Predictions of a model fitted to DFT for materials that may not exist (not calculations)

1. NpPaO4 (No. 146): ML-r2SCAN+U ΔEf -3.82 eV/atom
2. AlAsO4 (No. 65): ML-r²SCAN (remark: without LO-TO splitting) highest-frequency Γ mode without LO–TO splitting 854 cm-1